Surrogate-model predictions

Within ML-estimated r2SCAN+rVV10, cobalt(0001) bonded to Ti-terminated titanium diboride (0001) (remark: this method has passed no lab check, and failed one on pairs that react) is found to have an ideal work of separation of 5.3 J/m².
P21/c Pd7Se2(001) on Imm2 Cu2SnTe3(101) was studied in ML-estimated r2SCAN+rVV10, where its ideal work of separation equals 1.6 J/m².
a titanium(III) oxide (01-12)/dicalcium stannide (001) junction was studied in ML-estimated r2SCAN+rVV10 (remark: this method failed a lab check: work of separation), where its ideal work of separation equals 1.4 J/m².
I4/mcm Ta2B(101) on R-3m LiPb(01-12) was studied in ML-estimated r2SCAN+rVV10, where its ideal work of separation equals 2.2 J/m².
Within ML-estimated r2SCAN+rVV10, P42/mnm SnO2(100) on P-4m2 AlInP2(112) [zincblende (110)] is found to have an ideal work of separation of 1.5 J/m².
Within ML-estimated r2SCAN+rVV10, Fm-3m NaBr(110) on Fm-3m ZrO2(110) is found to have an ideal work of separation of 0.5 J/m².
a tungsten diphosphide (021)/copper tantalum sulfide (100) junction was studied in ML-estimated r2SCAN+rVV10 (remark: this method failed a lab check: work of separation), where its ideal work of separation equals 0.8 J/m².
a Ti5Se4(110)/sodium lutetium sulfide (10-14) junction was studied in ML-estimated r2SCAN+rVV10 (remark: this method failed a lab check: work of separation), where its ideal work of separation equals 0.5 J/m².